BiB₆SbSe₆S₆ (P2₁/c, monoclinic), for T = 300 K by ML-r2SCAN+rVV10 => isotopically pure κph 1.27 W/mK
YSb₃Te₆ (R3m, rhombohedral) by ML-r2SCAN => κL (avg., isotopically pure, 300 K, r2SCAN-BTE) 1.28 W/mK
MnSO₃ (R3̄, rhombohedral), for T = 300 K by ML-r2SCAN+U => isotopically pure κph 2.40 W/mK
CeSn₃O₈ (P1, triclinic), for T = 300 K by ML-r2SCAN => isotopically pure κph 8.1 W/mK
Ba₂SrZr₄Cu₃O₁₄ (P1, triclinic), for T = 300 K by ML-r2SCAN+U => isotopically pure κph 2.75 W/mK
BeGa₂O₄ (P2₁/c, monoclinic) by ML-r2SCAN => κL (avg., isotopically pure, 300 K, r2SCAN-BTE) 10.4 W/mK
Sc2OSe2 (C2/m), at 300 K by ML-r2SCAN+rVV10 => isotopically pure κph 6.5 W/mK
ThVO₄I (C2/m, monoclinic), for T = 300 K by ML-r2SCAN => isotopically pure κph 2.09 W/mK
PbLa₄SnS₈ (P2₁, monoclinic), temperature: 300 by ML-r2SCAN => κL (avg., isotopically pure, 300 K, r2SCAN-BTE) 0.81 W/mK
AgZnGaSe₃ (Cm, monoclinic), for T = 300 K by ML-r2SCAN+rVV10 => isotopically pure κph 1.91 W/mK
Tl₂Ba₂Pb₂Mg₃Ge₄Se₁₆ (I4̄2d, tetragonal), temperature: 300 by ML-r2SCAN => κL (avg., isotopically pure, 300 K, r2SCAN-BTE) 0.299 W/mK
Mn3GeO8 (P63mc), at 300 K by ML-r2SCAN+U => isotopically pure κph 32.0 W/mK
La₃ScS₆ (Pnnm, orthorhombic) by ML-r2SCAN => κL (avg., isotopically pure, 300 K, r2SCAN-BTE) 2.01 W/mK
Cs₂UCl₆ (P3̄m1, trigonal), for T = 300 K by ML-r2SCAN+U+rVV10 => isotopically pure κph 0.47 W/mK
GaGeSe₃ (R3̄, rhombohedral), temperature: 300 by ML-r2SCAN+rVV10 => κL (avg., isotopically pure, 300 K, r2SCAN-BTE) 2.49 W/mK
TlIn₅Te₅S₅ (Pna2₁, orthorhombic), temperature: 300 by ML-r2SCAN => κL (avg., isotopically pure, 300 K, r2SCAN-BTE) 0.40 W/mK
CaSn(PO₄)₂ (C2/m, monoclinic), for T = 300 K by ML-r2SCAN => isotopically pure κph 4.0 W/mK
BaLi₂AlSi₃AgO₁₀ (C2/c, monoclinic), temperature: 300 by ML-r2SCAN => κL (avg., isotopically pure, 300 K, r2SCAN-BTE) 1.70 W/mK
Bi₂Ni₂O₅ (P2₁2₁2, orthorhombic), for T = 300 K by ML-r2SCAN+U => isotopically pure κph 2.11 W/mK
ordered CdTe₀.₅S₀.₅ (P4̄m2, tetragonal) by ML-r2SCAN+rVV10 => κL (avg., isotopically pure, 300 K, r2SCAN-BTE) 4.0 W/mK
Sr₄ZrV₄CrH₂O₁₈ (P2₁/m, monoclinic), for T = 300 K by ML-r2SCAN+U => isotopically pure κph 1.52 W/mK
Cs₂NaYBr₄Cl₂ (P1̄, triclinic) by ML-r2SCAN+rVV10 => κL (avg., isotopically pure, 300 K, r2SCAN-BTE) 0.37 W/mK
TlInF₄ (C2/c, monoclinic), for T = 300 K by ML-r2SCAN => isotopically pure κph 1.00 W/mK
SrAsF5 (P-1), at 300 K by ML-r2SCAN => isotopically pure κph 1.21 W/mK
MgZn₂F₆ (P4₂/mnm, tetragonal), for T = 300 K by ML-r2SCAN => isotopically pure κph 7.5 W/mK
TlSn2Br5 (P21/c), at 300 K by ML-r2SCAN+rVV10 => isotopically pure κph 0.37 W/mK
TlAuZrSe3 (Cmcm), at 300 K by ML-r2SCAN => isotopically pure κph 0.84 W/mK
AsTe₂ (P2₁/c, monoclinic), temperature: 300 by ML-r2SCAN+rVV10 => κL (avg., isotopically pure, 300 K, r2SCAN-BTE) 0.84 W/mK
MgGa2SiO6 (P21/c), at 300 K by ML-r2SCAN => isotopically pure κph 7.2 W/mK
MgSe (P6₃mc, hexagonal), for T = 300 K by ML-r2SCAN => isotopically pure κph 25.8 W/mK
C₃LuO₇ (Cmcm, orthorhombic), for T = 300 K by ML-r2SCAN => isotopically pure κph 2.35 W/mK
Sr2ScAlS5 (Cmc21), at 300 K by ML-r2SCAN => isotopically pure κph 2.57 W/mK